Estimated by a model fitted to DFT

1. Al2O3 (C2/m), interstitial F diffusion, θ-phase, charge +1: ML-r2SCAN activation energy for migration 1.21 eV